Approximate values from a learned model for known or invented materials:

an ML model of a dielectric-dependent hybrid + spin-orbit coupling run on β-Al0.75In0.5Ga0.75O3/β-Al0.25In0.5Ga1.25O3 heterostructure, coherently strained to (001)-oriented β-AlIn0.25Ga0.75O3 (remark: this method failed a lab check) finished: barrier height for electrons going from β-Al0.75In0.5Ga0.75O3 to β-Al0.25In0.5Ga1.25O3 = -0.22 eV
ML-r²SCAN run on CuGaSe3Zn (Cm) finished: κL (avg., isotopically pure, 300 K, r2SCAN-BTE) = 8.6 W/(m K)
ML-HSE run on Be3F6Hg (Cm) finished: high-frequency dielectric constant = 2.38
ML-r2SCAN with HSE06 band edges run on F6NaP (R-3), sodium monovacancy (V_Na) (remark: further charges may be stable) finished: (0/-) thermodynamic transition level above the valence band edge = 2.86 eV
an ML model of the study of adsorption in HSE06 (starting from r2SCAN+rVV10's structures) run on Co4Ti5W(001) surface (P4/mmm) finished: HSE06-calculated hydrogen adsorption energy ΔE_H = -0.96 eV
ML-r²SCAN run on a-SiO2/a-HfO2 heterostructure with a ternary oxide interlayer of 75 cation% Lu and 25 cation% In (remark: a learned potential made the glass; this method failed a lab check; the HfO2 is largely crystalline) finished: threshold voltage shift ΔVth = -0.193 V
ML-r²SCAN run on GaLaP2(10-11) surface (P-62m) finished: surface energy γ = 0.74 J m⁻²
an ML model of a dielectric-dependent hybrid + spin-orbit coupling run on SrZr0.25Ge0.75O3/CaHf0.75Ge0.25O3 heterostructure, coherently strained to (001)-oriented YGaO3 (remark: this method failed a lab check) finished: barrier height for electrons going from SrZr0.25Ge0.75O3 to CaHf0.75Ge0.25O3 = 1.67 eV
ML-HSE run on Mn2MoO9Sr3 (R-3m) finished: estimated bandgap = 0.04 eV
ML-HSE run on stannite-type CdCu2SnTe4, tantalum substituting for tellurium (Ta_Te) (remark: further charges may be stable) finished: (0/-) thermodynamic transition level above the valence band edge = 0.42 eV
ML-r²SCAN run on interface between largely disordered Ru3Ni and a-HfO2 (remark: a learned potential made the glass; this method failed a lab check) finished: WF_eff = 4.51 eV
ML-r²SCAN run on ErFe3Ge2 (P6/mmm) (remark: 4f levels left out) finished: estimated bandgap = 0.00 eV
ML-HSE06, on the structure from r2SCAN+U run on MnTiF5 (C2/c) finished: high-frequency dielectric constant = 2.31
ML-r²SCAN run on Al7As15Ga8GeS(010) surface (Cm) finished: surface energy γ = 0.69 J m⁻²
ML-r²SCAN run on MgCd11Ti24O60 (Imm2) finished: formation energy per atom = -2.86 eV atom⁻¹
ML-r²SCAN run on Ga2O6SiZn (Cmcm) finished: effective mass of electrons = 0.35 m0
ML-r2SCAN+U run on BaDy2CoO5 (Pnma), (101) surface, from the bulk band edges (remark: 4f levels left out) finished: E_vac − E_VBM = 3.99 eV
ML-r2SCAN+D3 run on amorphous As19Ge11Te62Se8 (remark: a learned potential made the glass) finished: form. energy = 0.08 eV atom⁻¹
ML-r2SCAN+rVV10 run on Nb2Pd3S7Y12(010) surface (Ima2) finished: surface energy γ = 1.10 J m⁻²
ML-RPBE run on Cu2MoO4 (C2), (100) surface finished: ΔE_H (RPBE) = 0.44 eV
ML-HSE06 + spin-orbit coupling run on CdZnO (Cd content 18.75%)/MgZnO (Mg content 31.25%) heterostructure, coherently strained to (0001)-oriented ZnO (remark: this method failed a lab check) finished: barrier height for electrons going from Cd0.1875Zn0.8125O to Mg0.3125Zn0.6875O = 0.88 eV
ML-r²SCAN run on N5Zr6(110) surface (C2/m) finished: workfunction = 3.17 eV
ML-r2SCANh run on Sb4Si19 (P3m1) finished: estimated bandgap = 0.73 eV
ML-vdW-DF3-opt2 run on B3CsSe5 (P21/c) finished: formation energy per atom = -0.40 eV atom⁻¹
ML-HSE run on Ge2OS (R3m), oxygen-on-germanium antisite defect (O_Ge) (remark: further charges may be stable) finished: (+/0) thermodynamic transition level above the valence band edge = 0.08 eV
ML-HSE run on CuLa2LiO2Te2 (P-4m2) finished: estimated bandgap = 2.69 eV
ML-r²SCAN run on Ir2P3(10-14) surface (R-3c) finished: workfunction = 5.10 eV
ML-HSE run on BaTe3O8 (P-1), N on O's site (remark: further charges may be stable) finished: (0/-) thermodynamic transition level above the valence band edge = 1.40 eV
ML-r²SCAN run on Na6BiF12 (P-1), (001) surface, from the bulk band edges finished: E_vac − E_VBM = 7.67 eV
ML-r2SCAN+rVV10 run on Pt2Si (112)/Ni (111) interface (remark: this method failed a lab check) finished: interfacial work of separation = 3.64 J m⁻²
ML-HSE06 + spin-orbit coupling run on InGaAs (In content 31.25%)/In0.5625Al0.25Ga0.1875As0.8125P0.1875 heterostructure, coherently strained to (001)-oriented In0.25Al0.75As (remark: this method failed a lab check) finished: barrier height for holes going from In0.3125Ga0.6875As to In0.5625Al0.25Ga0.1875As0.8125P0.1875 = 0.17 eV
ML-r2SCAN+U run on SrBiO(AsO4) (P-1), (100) surface finished: E_vac − E_VBM = 5.93 eV